Approximate values: calculated results with some random noise added.

Using approximate r2SCAN meta-GGA, we find that the solute-vacancy binding energy (positive if they attract) for migration of the Cr_W–V_W pair in cubic W (Im-3m, bcc) (remark: The final single points moved r2SCAN's barrier by +0.25 eV, so it depends on the k-points, or on which electronic state a run finds) is 0.04 eV.
Within the approximate r²SCAN+rVV10 with HSE06 band edges approximation, the hole barrier from the lower sheet into the upper for PtSSe/WSi2N4 bilayer (remark: this method failed a lab check: barrier for holes) takes the value 0.69 eV.
Within the approximate HSE06 hybrid DFT approximation, the migration barrier (in all three dimensions) for diffusion of interstitial Na in cubic SiC (F-43m, 3C, q = +1) takes the value about 2.4 eV.
The approximate r2SCAN meta-GGA data give the unrelaxed work of separation for a crystalline AlW/a-HfO2 stack (remark: a learned potential made the glass) as about 2.64 J/m².
What does approximate HSE06 hybrid DFT give for the binding energy (positive if they attract) (Al_Hf(0) + Ba_Hf(0) → Al_Hf–Ba_Hf(0)) of a pair made of Hf-site Ba and Hf-site Al in baddeleyite-type HfO2 (remark: the host may rearrange around Al_Hf–Ba_Hf(0); the host may rearrange around Ba_Hf(0))? about 2.02 eV.
The approximate r2SCAN meta-GGA value of the binding energy (positive if they attract) (Al_Si(-1) + v_Si(-1) → Al_Si–v_Si(-2)) for a pair made of a Si vacancy and Si-site Al in 3C-SiC (F-43m) (remark: Al_Si–v_Si can rearrange into a lower defect; v_Si can rearrange into a lower defect) is -0.09 eV.
The hole barrier from the lower sheet into the upper for BiOCl on WSeS (remark: this method failed a lab check: barrier for holes), according to approximate r²SCAN+rVV10 with HSE06 band edges, is 2.03 eV.
For reference, the approximate r2SCAN meta-GGA lowest energy found relative to the nearest pair (charge -1, 4.56 Å apart) for a pair made of Zr-site Sr and Zr-site Nb in m-ZrO2 is 0.0 eV.
If approximate r²SCAN (VASP, unrelaxed) is used for substitutional P on Si site 2 (1 Zr and 4 Si neighbors) in layer 2 of the a-Zr0.50Si0.50/Si interface (sample 2), the resulting segregation energy from the bulk is -0.61 eV.
